Within ML-r2SCAN, Ca2Mg12Y7 (P-3, trigonal) is found to have a universal anisotropy index of 2.29.

Mg8Pd2Zn (C2/m, monoclinic) was studied in ML-r2SCAN, where its universal anisotropy index equals 1.68.

Within ML-r2SCAN, Ba2MgAg4Ge3 (Pmma, orthorhombic) is found to have a universal anisotropy index of 0.41.

Ba12SrAu5 (Immm, orthorhombic) was studied in ML-r2SCAN, where its universal anisotropy index equals 0.36.

TiFe6Si5 (Immm, orthorhombic) was studied in ML-r2SCAN, where its universal anisotropy index equals 0.032.

Within ML-r2SCAN, MgHCl (P4/nmm) is found to have a universal anisotropy index of 0.94.

Within ML-r2SCAN, Al3YN (Pm-3m) is found to have a universal anisotropy index of 0.190.

Ni6Ir7Ge16 (Fm-3m, cubic) was studied in ML-r2SCAN, where its universal anisotropy index equals 0.162.

Within ML-r2SCAN+U+rVV10, geminite (CuHAsO4·H2O) is found to have a universal anisotropy index of 2.80.

Mn6RuSn (P4/m, tetragonal) was studied in ML-r2SCAN, where its universal anisotropy index equals 1.60.

Pt7Zn12 (Pbam, orthorhombic) was studied in ML-r2SCAN, where its universal anisotropy index equals 0.55.

Within ML-r2SCAN, Sr2In7 (P-31m) is found to have a universal anisotropy index of 1.40.